Calculated results with some random noise added

approximate HSE06 run on sapphire (Al2O3), N_O-N_O associate (remark: the host may rearrange around N_O–N_O(+3)) finished: trap depth Ec − Et (3+/2+) = 7.02 eV